Estimated by a model fitted to DFT

{"formula": "chalcopyrite MgGeAs2(110)/trigonal SnSe2(0001)", "xc": "surrogate r2SCAN+rVV10", "ideal work of separation (W_sep) [J/m2]": 0.23}
{"formula": "α-MoB(001)/cubic Ir3Ge7(100)", "xc": "surrogate r2SCAN+rVV10", "ideal work of separation (W_sep) [J/m2]": 2.57}
{"formula": "NaCl-type TbTe(100)/hexagonal WB2(0001)", "xc": "surrogate r2SCAN+rVV10", "ideal work of separation (W_sep) [J/m2]": 2.4}
{"formula": "Mo-terminated Mo2B(001) (CuAl2 type) with a Be(0001) overlayer", "xc": "surrogate r2SCAN+rVV10", "remark": "this method has passed no lab check, and failed one on pairs that react", "separation work [J/m2]": 4.58}
{"formula": "cubic ZnSe(110)/cubic SrTe(100)", "xc": "surrogate r2SCAN+rVV10", "ideal work of separation (W_sep) [J/m2]": 0.28}
{"formula": "Im-3m Li(100) on P63/mcm Ti5Si3(10-10)", "xc": "surrogate r2SCAN+rVV10", "ideal work of separation (W_sep) [J/m2]": 1.9}
{"formula": "α-Ga(001)/trigonal Ag2BaS2(0001)", "xc": "surrogate r2SCAN+rVV10", "remark": "this method failed a lab check: work of separation", "ideal work of separation (W_sep) [J/m2]": 1.17}
{"formula": "marcasite-type NiSb2(101)/orthorhombic Ir2Si(001)", "xc": "surrogate r2SCAN+rVV10", "ideal work of separation (W_sep) [J/m2]": 2.25}
{"formula": "Nb2C(01−12) (anti-CdI2 type) with a Ce(001) overlayer", "xc": "surrogate r2SCAN+rVV10", "remark": "this method has passed no lab check, and failed one on pairs that react", "separation work [J/m2]": 3.05}
{"formula": "Al-terminated Ta2AlC(0001) (211 MAX type) with an Ag(001) overlayer", "xc": "surrogate r2SCAN+rVV10", "remark": "this method has passed no lab check, and failed one on pairs that react", "separation work [J/m2]": 2.68}
{"formula": "cubic ScS(100)/cubic TaIr3(100)", "xc": "surrogate r2SCAN+rVV10", "ideal work of separation (W_sep) [J/m2]": 2.88}
{"formula": "cubic RuAl(100)/CsCl-type NdCd(110)", "xc": "surrogate r2SCAN+rVV10", "ideal work of separation (W_sep) [J/m2]": 4.15}